Calculated results with some random noise added

crystal & symmetry & case & method & result \\
\hline
wurtzite ZnO & P63mc & substitutional Ag on the Zn sublattice next to a missing O atom & approximate HSE06 & binding energy for E_F pinned at the valence band's top 0.4 eV \\
β-Si3N4 & - & Ge at a site normally held by Si immediately neighbouring substitutional C on the N site & approximate HSE06 & energy gain upon C_N(+1) + Ge_Si(0) → C_N–Ge_Si(+1) 0.55 eV \\